Learned estimates of DFT results for materials that may not exist:

- Hf2TiC3 (No. 164): ML-DFT-r2SCAN phonon-limited resistivity at 300 K 14.1 μΩ cm